ML estimates for possibly hypothetical materials (not first-principles results).

1. Ta3AlN2 (space group R-3): ML-r2SCAN+rVV10 G 123 GPa
2. Sc6TeO12 (space group R-3): ML-r²SCAN G 86 GPa
3. Zr4GaC2 (space group Fddd): ML-r²SCAN G 90 GPa
4. YZrCu2HgS2 (space group Cm): ML-r²SCAN G 36.5 GPa